{"formula": "monoclinic AuNb₂Te₄(111̄)", "sg": "No. 12", "xc": "ML-RPBE", "work function Φ [eV]": 4.64}
{"formula": "BaAuAs", "sg": "P-6m2", "case": "(11-20) surface", "xc": "ML-r²SCAN+rVV10", "work function Φ [eV]": 3.20}
{"formula": "hexagonal Sc₂Hf₃BP₃(112̄2)", "sg": "No. 193", "xc": "ML-PBEsol", "work function Φ [eV]": 3.65}
{"formula": "orthorhombic CuSiO(100)", "sg": "No. 17", "xc": "ML-r²SCAN", "work function Φ [eV]": 4.99}
{"formula": "trigonal V₄CrOs(011̄5)", "sg": "No. 156", "xc": "ML-r²SCAN", "work function Φ [eV]": 4.10}
{"formula": "monoclinic Zr₂TiSn₃(021)", "sg": "No. 12", "xc": "ML-r²SCAN", "work function Φ [eV]": 4.20}
{"formula": "orthorhombic V₃SiN(001)", "sg": "No. 63", "xc": "ML-r²SCAN", "work function Φ [eV]": 3.97}
{"formula": "hexagonal Zn₂IrSi(0001)", "sg": "No. 194", "xc": "ML-LDA", "work function Φ [eV]": 4.13}
{"formula": "rhombohedral MgAg₃In₃(112̄0)", "sg": "No. 160", "xc": "ML-r²SCAN", "work function Φ [eV]": 4.19}
{"formula": "tetragonal CaCu₂Si₂(112)", "sg": "No. 139", "xc": "ML-r²SCAN", "work function Φ [eV]": 4.25}
{"formula": "triclinic Cs₃Au₇(101̄)", "sg": "No. 2", "xc": "ML-r²SCAN", "work function Φ [eV]": 2.55}
{"formula": "Ta4FeGa", "sg": "P4/mcc", "case": "(101) surface", "xc": "ML-r²SCAN", "work function Φ [eV]": 4.15}